These calculated values have been blurred a little, so none is exact

At the approximate HSE06 level, the (C_O–v_O) defect complex in monoclinic hafnium dioxide (remark: C_O–v_O(+8) may not be converged; the host may rearrange around C_O(+6); C_O(+6) may not be converged) shows a binding energy of the complex for C_O⁶⁺ + v_O²⁺ → (C_O-v_O)⁸⁺ (isolated defects minus complex) of -2.44 eV.

At the approximate HSE06 level, the (La_Hf–Sr_Hf) defect complex in hafnium zirconate (space group Pc) (ordered alloy structure) (remark: the host may rearrange around La_Hf–Sr_Hf(+1); the host may rearrange around Sr_Hf(+1)) shows a binding energy of the complex for La_Hf⁰ + Sr_Hf¹⁺ → (La_Hf-Sr_Hf)¹⁺ (isolated defects minus complex) of 0.27 eV.

At the approximate r2SCAN level, Zr hopping between interstitial positions in wurtzite gallium(III) nitride (space group P6₃mc) (q = +2) shows a (0 0 1) in-plane migration barrier of 1.92 eV.

According to approximate HSE06, the (F_O–La_Zr) defect complex in monoclinic zirconium oxide (space group P2₁/c) has a (1+/0) thermodynamic transition level above the valence band edge of 0.68 eV.

At the approximate HSE06 level, Zr on Al's site next to a vacancy of Al in wurtzite AlN (space group P63mc) shows a (0/1-) thermodynamic transition level above the valence band edge of 1.74 eV.